Values estimated by a neural network (not first-principles results):

With ML-HSE06 + SOC, we obtain for the Mg₀.₃₁₂₅Cd₀.₆₈₇₅Se₀.₅₆₂₅Te₀.₄₃₇₅–indium phosphide heterointerface on GaAs₀.₅P₀.₅(001) (remark: this method failed a lab check) a ΔE_v (Mg₀.₃₁₂₅Cd₀.₆₈₇₅Se₀.₅₆₂₅Te₀.₄₃₇₅ relative to InP) of 0.17 eV.
With ML-HSE06 + SOC, we obtain for In0.25Ga0.75As/In0.5625Ga0.4375As0.5625Sb0.4375 on In0.25Ga0.75As(001) (remark: this method failed a lab check) a ΔE_v (In₀.₂₅Ga₀.₇₅As relative to In₀.₅₆₂₅Ga₀.₄₃₇₅As₀.₅₆₂₅Sb₀.₄₃₇₅) of -0.65 eV.
With ML-HSE06 + SOC, we obtain for the In₀.₈₇₅Ga₀.₁₂₅As₀.₆₂₅P₀.₃₇₅–Al₀.₅Ga₀.₅As₀.₄₃₇₅Sb₀.₅₆₂₅ heterointerface on InP(001) (remark: this method failed a lab check) a ΔE_v (In₀.₈₇₅Ga₀.₁₂₅As₀.₆₂₅P₀.₃₇₅ relative to Al₀.₅Ga₀.₅As₀.₄₃₇₅Sb₀.₅₆₂₅) of -0.33 eV.
Calculations on the InGaAs (In fraction 0.125)–GaPSb (Sb fraction 0.4375) heterointerface on GaAs(110) with ML-HSE06 + SOC (remark: this method failed a lab check) yield a ΔE_v (In₀.₁₂₅Ga₀.₈₇₅As relative to GaP₀.₅₆₂₅Sb₀.₄₃₇₅) of -0.24 eV.